{"formula": "cubic CdTe(111)B covered by tetragonal SrS₂(001)", "xc": "ML-r2SCAN+rVV10 with HSE06 band edges", "valence offset (film less substrate) [eV]": 0.1}
{"formula": "technetium in silver at 600 K", "xc": "ML-DFT (r2SCAN)", "free energy of segregation to grain boundaries [eV]": 0.0}
{"formula": "Sr2Pd4GeP3", "sg": "P-4m2", "xc": "ML-DFT (r2SCAN)", "plasma frequency [eV]": 4.4}
{"formula": "CsKBr₂F₂", "sg": "I4mm", "xc": "ML-r2SCAN+rVV10", "hole mass [m_e]": 3.1}
{"formula": "P63/mmc TaS2(0001) on Cc Ga2Se3(010)", "xc": "ML-r2SCAN+rVV10 with HSE06 band edges", "remark": "this method failed a lab check", "electron barrier [eV]": 1.7}
{"formula": "SrRh2As2", "sg": "P21/c", "xc": "ML-DFT-PBEsol", "phonon-limited resistivity at 300 K [μΩ cm]": 75}
{"formula": "CaPdPtIn₅", "sg": "Imm2", "xc": "ML-DFT (r2SCAN)", "plasma frequency [eV]": 4.8}
{"formula": "SnGeSb₂Se₅", "sg": "Pnma", "xc": "ML-DFT (r2SCAN)", "bulk modulus [GPa]": 17}
{"formula": "P63/mmc Pt2B(0001) on Amm2 BaTiO3(010)", "xc": "ML-r2SCAN+rVV10 with HSE06 band edges", "remark": "this method failed a lab check", "electron barrier [eV]": 0.3}
{"formula": "TaTlAgAsSe4", "sg": "C2/m", "xc": "ML-r2SCAN+rVV10", "shear modulus [GPa]": 17}
{"formula": "(102) La₅Rh₂Sn surface", "sg": "I4/mcm", "xc": "ML-DFT (r2SCAN)", "surface energy [J/m²]": 0.8}
{"formula": "Nb-Ta-O glass (cation ratio Nb:Ta = 52:48)", "xc": "ML-r2SCAN+rVV10", "remark": "a learned potential made the glass", "density [g/cm³]": 5.6}
{"formula": "PdGeIrO₆", "sg": "P312", "xc": "ML-DFT (r2SCAN)", "shear modulus [GPa]": 99}
{"formula": "AgTaₓNb₁₋ₓO₃ (x = 0.25)/SrTiO₃ heterojunction on a (001) BiAl₀.₅Sc₀.₅O₃ substrate", "xc": "an ML model of a dielectric-dependent hybrid + SOC", "remark": "this method failed a lab check", "electron barrier from the first layer into the second [eV]": 0.6}
{"formula": "Se-Te-Ge glass (19 at.% Te and 8 at.% Ge, balance Se)", "xc": "ML-r2SCAN with HSE06's shift", "remark": "a learned potential made the glass; this method failed a lab check", "predicted Tauc gap [eV]": 1.1}
{"formula": "(201) RbScF₄ surface", "sg": "Pmmn", "xc": "ML-r2SCAN+rVV10", "surface energy [J/m²]": 0.5}
{"formula": "SrIn2O4", "sg": "Pnma", "case": "(100) surface, from the bulk band edges", "xc": "ML-hybrid DFT (HSE06)", "ionization energy [eV]": 5.4}
{"formula": "rutile-type IrO₂(101) deposited on tetragonal NiF₂(101)", "xc": "ML-r2SCAN+rVV10 with HSE06 band edges", "remark": "this method failed a lab check", "electron barrier [eV]": 3.0}
{"formula": "P4/nmm ZrS(001) on Fm-3m Mg2Sn(110)", "xc": "ML-r2SCAN+rVV10 with HSE06 band edges", "remark": "this method failed a lab check", "electron barrier [eV]": 0.1}
{"formula": "(202̄3) Sc₄AuC₃ surface", "sg": "P6₃/mmc", "xc": "ML-DFT (r2SCAN)", "surface energy [J/m²]": 1.5}
{"formula": "BaVSi2O7", "sg": "Cmcm", "xc": "ML-r2SCAN+U", "remark": "without LO-TO splitting", "highest zone-center phonon [cm⁻¹]": 1176}
{"formula": "InSn4F11", "sg": "Cmc21", "xc": "ML-r2SCAN+rVV10", "hole mass [m_e]": 5}
{"formula": "silicon lanthanum aluminum oxide glass (Si₀.₄₅La₀.₃₃Al₀.₂₂O₁.₇₂₅)", "xc": "an ML model of a learned potential", "density [g/cm³]": 3.9}
{"formula": "K2Pd3SnSe6", "sg": "R-3m", "xc": "ML-r2SCAN and r2SCAN+rVV10", "electronic permittivity": 9}
{"formula": "Sr₂Pd₄AlGa₃", "sg": "P4̄m2", "xc": "ML-DFT (r2SCAN)", "predicted band gap [eV]": 0.0}
{"formula": "a-SiO₂–SbZr interface", "xc": "ML-DFT (r2SCAN)", "remark": "a learned potential made the glass; this method failed a lab check", "effective work function [eV]": 4.2}
{"formula": "Se-Te-Ga glass (40 at.% Te and 13 at.% Ga, balance Se)", "xc": "ML-r2SCAN+rVV10", "remark": "a learned potential made the glass", "Young's modulus [GPa]": 20}
{"formula": "LaZr2Pt2", "sg": "I4/mmm", "xc": "ML-DFT-PBEsol", "shear modulus [GPa]": 38}
{"formula": "Al", "sg": "I4/mmm", "case": "dilute limit of S doping", "xc": "ML-DFT (r2SCAN)", "heat of solution from its element [eV]": 0.7}
{"formula": "Fe₃Ge in contact with ZnS(001)", "xc": "ML-r2SCAN with HSE06 band edges", "remark": "this method failed a lab check", "electron barrier [eV]": 1.4}
{"formula": "Ba7Ir4O15", "sg": "P21", "xc": "ML-hybrid DFT (HSE06)", "predicted band gap [eV]": 1.2}
{"formula": "Mg₂Ag₂Al", "sg": "C2/c", "xc": "ML-DFT (r2SCAN)", "shear modulus [GPa]": 29}